Surrogate-model predictions

Formula & Theory & Remark & Work of separation [J/m^2] \\
\hline
Li2CN2(100) [I4/mmm]/SnO2(110) [P42/mnm] & ML-predicted r2SCAN+rVV10 & - & 1.17 \\
P63/mmc Be(0001) on F-43m CdTe(111)B & ML-predicted r2SCAN+rVV10 & this method failed a lab check: work of separation & 0.56 \\
Pm-3m TaIr3(100) on R-3m MoB2(10-14) & ML-predicted r2SCAN+rVV10 & - & 4.68 \\
W(100) [Im-3m]/Co2MnSi(110) [Fm-3m] & ML-predicted r2SCAN+rVV10 & - & 5.03 \\
BaZrO3(110) [Pm-3m]/HfO2(11-1) [P21/c] & ML-predicted r2SCAN+rVV10 & - & 2.1 \\
I4/mmm TiAl3(101) on Pnma MoO3(100) & ML-predicted r2SCAN+rVV10 & this method failed a lab check: work of separation & 2.88 \\
NbAu2(10-10) [P6/mmm]/SnNb2O6(100) [C2/c] & ML-predicted r2SCAN+rVV10 & this method failed a lab check: work of separation & 2.65 \\
P63/mmc TiSe(10-10) on Fm-3m NbN(100) & ML-predicted r2SCAN+rVV10 & - & 0.97 \\
Si3Ge(112) [P-4m2] [diamond structure (110)]/La2Hf2O7(110) [Fd-3m] & ML-predicted r2SCAN+rVV10 & - & 1.28 \\
Fd-3m C(110) on Pm-3m BaSnO3(110) & ML-predicted r2SCAN+rVV10 & - & 2.39 \\
Fm-3m InTe(111) on I41/a CaWO4(001) & ML-predicted r2SCAN+rVV10 & this method failed a lab check: work of separation & 0.37 \\
YMg(110) [Pm-3m]/BaCO3(001) [Pnma] & ML-predicted r2SCAN+rVV10 & this method failed a lab check: work of separation & 1 \\
AlN(10-10) [P63mc]/MgWO4(010) [P2/c] & ML-predicted r2SCAN+rVV10 & - & 1.95 \\
ZrIr3(111) [Pm-3m]/Mo5Ge3(110) [I4/mcm] & ML-predicted r2SCAN+rVV10 & - & 4.61 \\
P63/mmc WB2(0001) on Fm-3m PrN(100) & ML-predicted r2SCAN+rVV10 & this method failed a lab check: work of separation & 2.82 \\
PdSb2(111) [Pa-3]/NbAu2(10-10) [P6/mmm] & ML-predicted r2SCAN+rVV10 & - & 3.22 \\